Keep in mind that the ML-estimated total thermal conductivity of K1.7Rb0.3ZnC4O4 is 0.9 W/m·K. Sc2MnO4 has a room-temperature ML-estimated thermal conductivity κ of 4.98 W/(m K). Right, the ML-estimated room-temperature thermal conductivity of Hg3Si2Te6 is 0.0064 W/(cm K). So the ML-estimated thermal conductivity of Gd2Co12P7 is 2.74 W/mK.